formula & symmetry & system & functional & remark & result \\
\hline
Sn(100) deposited on MoB(112) & - & - & ML-r2SCAN+rVV10 & this method failed a lab check & interfacial work of separation 2.02 J/m^2 \\
orthorhombic Ca5LuAg6 & Immm & - & ML-DFT-r2SCAN & - & shear modulus 18.6 GPa \\
tetragonal La2Pd2O5 & P4_2/m & - & ML-DFT-r2SCAN & - & average linear thermal expansivity at T = 300 K 8.4 ×10⁻⁶ K⁻¹ \\
TaC(100)/LaP(100) interface & - & - & ML-r2SCAN+rVV10 with HSE06 band edges & this method failed a lab check & E_c − E_F at the interface -0.41 eV \\
trigonal Ba4ZrGeAs2S2 & P-3m1 & - & ML-DFT-r2SCAN & without LO-TO splitting & maximum zone-center phonon frequency (no LO-TO splitting) 265 cm⁻¹ \\
NiB contact on AlGaAs2(001) & - & - & ML-DFT-r2SCAN & - & interface energy E_int 1.00 J/m^2 \\
a-Ti76Se17Zr7 & - & - & ML-r2SCAN with HSE06's shift & a learned potential made the glass; this method failed a lab check & predicted E_g (Tauc) 2.87 eV \\
monoclinic Ag2Al2Te3Se & C2 & - & ML-r2SCAN+rVV10 & without LO-TO splitting & maximum zone-center phonon frequency (no LO-TO splitting) 341 cm⁻¹ \\
tetragonal Al4In8BiRh2 & P-42_1m & (100) face & ML-r2SCAN+rVV10 & - & work function 4.27 eV \\
W2NiSn & Cm & - & ML-DFT-r2SCAN & - & Drude plasma energy ħΩ_p 3.28 eV \\
BeZn3PdPt3O12 & P-1 & - & ML-DFT-r2SCAN & without LO-TO splitting & maximum zone-center phonon frequency (no LO-TO splitting) 749 cm⁻¹ \\
Zr2Si & Cmcm & - & ML-DFT-r2SCAN & - & bulk elastic modulus 124 GPa \\
monoclinic Hf5TaTi10Fe2C18 & C2/m & (31-1) face & ML-DFT-r2SCAN & - & E_ads of OH (r2SCAN) -0.53 eV \\
monolayer PtSe2 on Re(0001) & - & - & ML-r2SCAN+rVV10 & - & energy per unit area to separate the interface into unrelaxed slabs 1.74 J/m^2 \\
monoclinic Ba2GeS4 & P2_1/m & - & ML-r2SCAN+rVV10 & - & shear modulus 16.7 GPa \\
Sr contact on N-terminated diamond(100) & - & - & ML-DFT-r2SCAN & - & interface energy E_int 1.60 J/m^2 \\
Yb6C32F7 & R3 & - & ML-DFT-r2SCAN & - & bulk elastic modulus 121 GPa \\
rhombohedral Y3GaO6 & R-3 & - & ML-r2SCAN+rVV10 & - & bulk elastic modulus 164 GPa \\
Ti on amorphous ZrO2 with 4.5 O/nm² between them & - & - & ML-DFT-r2SCAN & a learned potential made the glass; this method failed a lab check & EWF 3.61 eV \\
C20H12Br4N2 & P21/c & - & ML-DFT-HSE06 & - & predicted bandgap 3.02 eV \\
chalcopyrite ZnSiSb2 & - & (100) face & an ML model of the study of adsorption in HSE06+D4 (starting from r2SCAN's structures) & - & adsorption energy of oxygen from HSE06 with the D4 dispersion correction -1.23 eV \\
monoclinic Gd2Zn2Fe2CoSbO12 & P2_1/m & (101) face & ML-DFT-r2SCAN & - & VBM depth below vacuum 5.45 eV \\
tetragonal KSrAsO4·8H2O & I4_1md & (100) face & ML-DFT-r2SCAN & - & VBM depth below vacuum 6.29 eV \\
BiGaO3/AgSbO3 on SrTiO3(001) & - & - & an ML model of a dielectric-dependent hybrid+SOC & this method failed a lab check & valence band offset of BiGaO3 with respect to AgSbO3 0.22 eV \\